Values estimated by a neural network for materials that may not exist (not calculations).

At the ML-r²SCAN level, Ru₅Si₃ (I4/mcm, No. 140) shows a magnetisation of 0.037 T.